Estimates, from a fitted model

# ML-estimated average atomic volume [Å³]; ML-estimated θ_D [K]; ML-estimated thermal conductivity κ [W/(m K)]; ML-estimated formation energy [eV/atom]
Fe4Cu3As6O24 is 12.16, 404, 3.91, -1.41
Pr4S3N10F6 is 15.23, 311, 2.60, -1.57
Tl2Cd(GeS3)2 is 25.3, 186, 0.64, -0.51
Ge2Se is 22.9, 239, 4.52, -0.19
EuFeNiH4 is 9.53, 382, 3.10, -0.39
LiSbH2SO3 is 13.37, 286, 1.45, -1.28
K10CaSn2Ge2O14 is 17.57, 328, 1.42, -2.07
Hf0.98Zr0.02CuAs2 is 17.21, 281, 9.1, -0.65